Estimates from a network trained on simulations for possibly hypothetical materials:

ML-r²SCAN+D3 gives GeSiTeSe glass (atomic ratio Ge:Si:Te:Se = 16:14:65:5) (remark: a learned potential made the glass) a predicted E$_{g}$ excluding tail states of 1.08 eV.
ML-r²SCAN gives Si$_{21.3}$Ta$_{10.1}$Al$_{4.7}$O$_{41.5}$N$_{22.3}$ glass (remark: a learned potential made the glass) a predicted bandgap with tail states of 2.50 eV.
ML-r²SCAN predicts that amorphous Si64Sc28Mg8 oxide (remark: a learned potential made the glass) has a predicted bandgap with tail states of 4.32 eV.
ML-r²SCAN gives amorphous S89Ta11 oxide (remark: a learned potential made the glass) a predicted bandgap with tail states of 3.60 eV.
ML-r²SCAN+D3 gives GeSbSe glass (atomic ratio Ge:Sb:Se = 40:12:48) (remark: a learned potential made the glass) a predicted E$_{g}$ excluding tail states of 1.34 eV.
ML-HSE gives Sr$_{16.7}$Si$_{13.4}$Al$_{10.6}$O$_{59.3}$ glass (remark: a learned potential made the glass) a predicted bandgap with tail states of 5.21 eV.
ML-r²SCAN gives Al$_{17.8}$Ti$_{13.4}$Si$_{5.1}$O$_{63.7}$ glass (remark: a learned potential made the glass) a predicted bandgap with tail states of 3.05 eV.
ML-HSE predicts that amorphous Si23Ge17Al14S46 (remark: a learned potential made the glass) has a predicted E$_{g}$ excluding tail states of 2.41 eV.
ML-HSE gives Si$_{23.9}$Y$_{9.2}$La$_{3.7}$O$_{55.7}$N$_{7.6}$ glass (remark: a learned potential made the glass) a predicted bandgap with tail states of 4.94 eV.
ML-HSE predicts that GaSbSeS glass (atomic ratio Ga:Sb:Se:S = 18:33:41:8) (remark: a learned potential made the glass) has a predicted E$_{g}$ excluding tail states of 1.74 eV.
ML-r²SCAN+D3 predicts that AsSbSeS glass (atomic ratio As:Sb:Se:S = 38:14:19:29) (remark: a learned potential made the glass) has a predicted E$_{g}$ excluding tail states of 1.68 eV.
ML-r²SCAN gives amorphous Si41Al30Y29 oxynitride with 31% N (remark: a learned potential made the glass) a predicted bandgap with tail states of 3.49 eV.
ML-r²SCAN predicts that amorphous Si74La26 oxynitride with 12% N (remark: a learned potential made the glass) has a predicted bandgap with tail states of 3.74 eV.
ML-HSE gives Si$_{21.6}$Mg$_{15.8}$Ti$_{1.2}$O$_{61.4}$ glass (remark: a learned potential made the glass) a predicted bandgap with tail states of 4.84 eV.
ML-r²SCAN+D3 gives SiAsTeSe glass (atomic ratio Si:As:Te:Se = 8:39:15:38) (remark: a learned potential made the glass) a predicted E$_{g}$ excluding tail states of 1.52 eV.
ML-r²SCAN gives Si$_{26.9}$Ta$_{5.5}$O$_{67.6}$ glass (remark: a learned potential made the glass) a predicted bandgap with tail states of 4.41 eV.
ML-r²SCAN+D3 gives SiS glass (atomic ratio Si:S = 29:71) (remark: a learned potential made the glass) a predicted E$_{g}$ excluding tail states of 3.12 eV.
ML-HSE predicts that GaGeSbS glass (atomic ratio Ga:Ge:Sb:S = 12:6:6:76) (remark: a learned potential made the glass) has a predicted E$_{g}$ excluding tail states of 2.30 eV.
ML-HSE predicts that amorphous La58Si42 oxynitride with 34% N (remark: a learned potential made the glass) has a predicted bandgap with tail states of 3.94 eV.
ML-HSE predicts that AlGeSeS glass (atomic ratio Al:Ge:Se:S = 17:19:7:57) (remark: a learned potential made the glass) has a predicted E$_{g}$ excluding tail states of 3.06 eV.
ML-r²SCAN+D3 gives amorphous Ge27Ga15S58 (remark: a learned potential made the glass) a predicted E$_{g}$ excluding tail states of 2.10 eV.
ML-HSE gives amorphous Y64Si36 oxynitride with 40% N (remark: a learned potential made the glass) a predicted bandgap with tail states of 3.91 eV.
ML-r²SCAN+D3 gives AlTeS glass (atomic ratio Al:Te:S = 5:16:79) (remark: a learned potential made the glass) a predicted E$_{g}$ excluding tail states of 1.54 eV.
ML-HSE predicts that SiSbTeS glass (atomic ratio Si:Sb:Te:S = 16:16:47:21) (remark: a learned potential made the glass) has a predicted E$_{g}$ excluding tail states of 1.80 eV.